# Predictions of a model fitted to DFT for known or invented materials

| compound | space group | case | theory | remark | result |
|---|---|---|---|---|---|
| LiMg₂ReN₄ | P2₁/m | - | ML-DFT-r2SCAN | - | predicted band gap 2.5 eV |
| Si₃C₂Ga | P6₃/mmc | - | ML-r2SCAN+rVV10 | - | shear modulus G 105 GPa |
| MgO(100) (Fm3̄m) on K₃Sb(0001) (P6₃/mmc) | - | - | ML-r2SCAN+rVV10 with HSE06 band edges | - | valence band step from K₃Sb to MgO -3.5 eV |
| CsSnSbTe₃ | P3m1 | Snᵢ migration, ion charge: 2, path: the easiest | ML-HSE06 on a learned potential's paths | - | diffusion barrier 0.5 eV |
| Sn(101)/single-layer GeSe | - | - | ML-r2SCAN+rVV10 with HSE06 band edges | this method failed a lab check | n-type barrier height 0.9 eV |
| a-Ge₄₁Si₄₁S₁₈ (at.%) | - | - | ML-r2SCAN with HSE06's shift | a learned potential made the glass; this method failed a lab check | predicted Tauc band gap 0.9 eV |
| Ca₃ZnTe₄ (131) | P1 | - | ML-r2SCAN+rVV10 | - | γ_surf 0.4 J m-2 |
| FeGe₃O₄ | P6̄2c | - | ML-DFT-r2SCAN | - | mean κ_lat at 300 K with no phonon–isotope scattering (r2SCAN phonon BTE) 5 W/(m K) |